Estimated by a model fitted to DFT

{"formula": "tetragonal SrTiO3", "case": "1NN complex of La on the Sr sublattice with Y at a site normally held by Sr", "xc": "ML-estimated HSE06", "complex binding energy, La_Sr(+1) + Y_Sr(+1) → La_Sr–Y_Sr(+2) [eV]": -0.19}
{"formula": "HfSiO4", "sg": "I41/amd", "case": "substitutional Zn on the Hf sublattice beside Si at a Hf site", "xc": "ML-HSE06", "binding energy for E_F pinned at the valence band's top [eV]": 0.42}
{"formula": "Cu2O", "sg": "Pn-3m", "case": "Sn_Cu-Li_i pair", "xc": "estimated HSE06", "defect-pair binding energy for Sn_Cu(+1) + Li_i(+1) → Sn_Cu–Li_i(+2) [eV]": -0.53}
{"formula": "zinc-blende CdTe", "case": "Ag_Cd substitution paired with a Be_Cd substitution", "xc": "surrogate HSE06", "neutral complex dissociation energy [eV]": 0.09}
{"formula": "polar orthorhombic HfO2", "case": "C on the O sublattice directly beside one W atom in place of a host Hf atom", "xc": "surrogate HSE06", "binding energy with the Fermi level at the conduction band's bottom [eV]": -1.02}
{"formula": "bulk hexagonal BN", "case": "C_B-Mg_B complex", "xc": "ML-predicted HSE06", "binding energy, neutral complex from neutral partners [eV]": 3.73}
{"formula": "zinc-blende ZnSe", "case": "As_Se-C_Se complex", "xc": "ML-predicted HSE06", "binding energy for As_Se(-1) + C_Se(0) → As_Se–C_Se(-1) [eV]": 0.63}
{"formula": "β-Si3N4", "sg": "P63/m", "case": "nearest-neighbor pair of a S_N substitution and Hf substituting for Si", "xc": "ML-predicted HSE06", "binding energy for all-neutral constituents [eV]": 0.91}
{"formula": "α-quartz SiO2", "case": "Sb_Si substitution paired with interstitial K", "xc": "ML-predicted HSE06", "binding energy (positive if they attract) (between neutral defects) [eV]": 4.46}
{"formula": "wurtzite GaN", "sg": "P63mc", "case": "complex of a Na_Ga substitution and a Sc atom occupying a Ga site", "xc": "ML-predicted HSE06", "binding energy (positive if they attract) (between neutral defects) [eV]": 0.09}
{"formula": "rutile SnO2", "sg": "P42/mnm", "case": "P on the Sn sublattice adjacent to the Br-on-O substitution", "xc": "ML-predicted HSE06", "E_B (neutral) [eV]": 0.07}
{"formula": "bixbyite In2O3", "sg": "Ia-3", "case": "complex of an extra F atom between lattice sites and the Nb-on-In substitution at nearest-neighbour separation", "xc": "ML-predicted HSE06", "binding energy for all-neutral constituents [eV]": 2.63}
{"formula": "B4 ZnO", "case": "one Fe atom in an interstitial position immediately neighbouring the Zn vacancy", "xc": "estimated HSE06", "binding energy with the Fermi level at the conduction band's bottom [eV]": 2.91}
{"formula": "cubic Y2O3", "case": "substitutional Ta on the Y site paired with Ga substituting for O at nearest-neighbour distance", "xc": "estimated HSE06", "neutral binding energy [eV]": 2.96}
{"formula": "alpha-Al2O3", "sg": "R-3c", "case": "substitutional yttrium on the aluminum sublattice next to zirconium replacing an aluminum atom", "xc": "surrogate HSE06", "binding energy of the pair in charge state +2 [eV]": -0.09}
{"formula": "monoclinic Ga2O3", "case": "Ga vacancy immediately neighbouring the Be interstitial", "xc": "ML-HSE06", "reaction energy gain for v_Ga(-1) + Be_i(+2) → v_Ga–Be_i(+1) [eV]": 2.66}
{"formula": "anatase TiO2", "case": "Y_Ti substitution next to interstitial iron", "xc": "estimated HSE06", "binding energy of the pair in charge state +3 [eV]": 0.19}
{"formula": "zinc-blende GaP", "case": "substitutional Ag on the Ga site next to an interstitial Cr atom", "xc": "ML-predicted HSE06", "binding energy (positive if they attract) (Ag_Ga(0) + Cr_i(+1) → Ag_Ga–Cr_i(+1)) [eV]": 1.21}
{"formula": "2H-WSe2", "sg": "P63/mmc", "case": "Mn interstitial immediately neighbouring substitutional P on the Se site", "xc": "ML-HSE06", "binding energy with pair and constituents neutral [eV]": 1.9}
{"formula": "rock-salt MgO", "case": "Hf_Mg-Na_Mg complex", "xc": "ML-estimated HSE06", "binding energy associated with Hf_Mg(+1) + Na_Mg(-1) → Hf_Mg–Na_Mg(0) [eV]": 0.52}
{"formula": "4H-SiC", "sg": "P63mc", "case": "Na at an interstitial site next to interstitial C", "xc": "ML-estimated HSE06", "binding energy (positive if they attract) (C_i(-1) + Na_i(+1) → C_i–Na_i(0)) [eV]": 1.39}
{"formula": "A-La2O3", "case": "complex of a La atom at an interstitial site and a Li_i interstitial", "xc": "ML-predicted HSE06", "energy released by the reaction La_i(-1) + Li_i(-1) → La_i–Li_i(-2) [eV]": 0.44}
{"formula": "wurtzite AlN", "case": "Cl_N-In_Al complex", "xc": "ML-HSE06", "pair binding energy at total charge 0 [eV]": 0.6}
{"formula": "diamond-cubic Ge", "sg": "Fd-3m", "case": "Te substituting for Ge as a nearest neighbour of a single O interstitial", "xc": "ML-HSE06", "binding energy (positive if they attract) (between neutral defects) [eV]": 0.11}
{"formula": "α-SnO", "case": "nearest-neighbor pair of a Na interstitial and Te substituting for O", "xc": "ML-HSE06", "binding energy with the Fermi level at the valence band's top [eV]": 0.19}
{"formula": "monoclinic ZrO2", "case": "Be_Zr substitution beside an Al_Zr substitution", "xc": "estimated HSE06", "Fermi-level-dependent binding energy at the host's own trapped hole's level [eV]": 1.15}
{"formula": "argutite (GeO2)", "case": "1NN complex of Co at an interstitial site with Hf substituting for Ge", "xc": "surrogate HSE06", "neutral binding energy [eV]": 0.2}
{"formula": "orthorhombic Si2N2O", "case": "Mo occupying one Si site directly beside the Fe_i defect", "xc": "ML-predicted HSE06", "charge-conserving binding energy for Mo_Si(+1) + Fe_i(+1) → Mo_Si–Fe_i(+2) [eV]": -0.36}
{"formula": "zinc-blende InP", "case": "In_P-Sr_In pair", "xc": "surrogate HSE06", "complex binding energy for total charge +2 [eV]": 1.24}
{"formula": "silicon", "case": "first-neighbour pair formed by one Fe atom in an interstitial position and N on the Si sublattice", "xc": "ML-estimated HSE06", "charge-neutral pair binding energy [eV]": 1.31}
{"formula": "molybdenite (MoS2)", "sg": "P63/mmc", "case": "boron replacing a molybdenum atom paired with hafnium replacing a molybdenum atom", "xc": "estimated HSE06", "complex binding energy, B_Mo(-1) + Hf_Mo(0) → B_Mo–Hf_Mo(-1) [eV]": 0.79}